Zn(0001) coating on Pt₂Si(100) / ML-r²SCAN+rVV10 (remark: this method failed a lab check) / reversible work per unit area to separate the interface into two free surfaces: 2.2 J m⁻²